Rough figures, taken from calculations and perturbed at random

| compound | space group | case | functional | remark | result |
|---|---|---|---|---|---|
| InGaAs2 | - | +1 state of the Sb_As–V_As complex, ordered zinc-blende | approximate r2SCAN | - | hopping barrier for long-range diffusion (in all three dimensions) 2.75 eV |
| α-quartz SiO2 | - | substitutional Zr on the Si sublattice paired with an O vacancy | approximate HSE06 | - | thermodynamic charge transition level (0/-1) from the valence band 6.53 eV |
| α-Al2O3 | R-3c | magnesium substituting for aluminum paired with magnesium on the aluminum site | approximate HSE06 | - | location of ε(-1/-2) above the valence band edge 1.57 eV |
| diamond-cubic Ge | Fd-3m | B at a site normally held by Ge as a nearest neighbour of S at a site normally held by Ge | approximate HSE06 | - | binding energy, neutral complex from neutral partners 1.23 eV |
| 4H-SiC | P63mc | vacancy on the Si site | approximate HSE06 | v_Si(-4) may not be converged; v_Si can rearrange into a lower defect | thermodynamic charge transition level (-3/-4) from the valence band 2.48 eV |
| monoclinic ZrO2 | - | nearest-neighbor pair of interstitial H and an Al atom occupying a Zr site | approximate HSE06 | - | binding energy at E_F = the conduction band's bottom -0.01 eV |
| rhombohedral LaAlO3 | - | Mg-on-Al substitution adjacent to the Mg_Al substitutional defect | approximate HSE06 | - | complex binding energy with E_F at mid-gap -0.28 eV |
| fcc Au | - | substitutional Ru on the Au sublattice diffusing with a Au vacancy | approximate r2SCAN | - | diffusion barrier (in all three dimensions) 0.98 eV |
| A-type La2O3 | - | Si occupying one La site adjacent to Si at a site normally held by La | approximate HSE06 | - | energy released by the reaction Si_La(+1) + Si_La(+1) + h⁺ → Si_La–Si_La(+3) 0.56 eV |
| wurtzite BeO | - | Li on Be's site next to a vacancy of Be | approximate HSE06 | Li_Be–v_Be can rearrange into a lower defect | energy of the -2/-3 transition below the conduction band bottom 6.3 eV |
| crystalline InGaZnO4, with Ga and Zn ordered in rows | - | F on the O site next to a Li_Zn substitution | approximate HSE06 | - | pair binding energy at total charge 0 0.92 eV |
| bulk 2H-MoS2 | - | H at an interstitial site directly beside one Ta atom in place of a host Mo atom | approximate HSE06 | - | 0/-1 ionization level above the VBM 1.56 eV |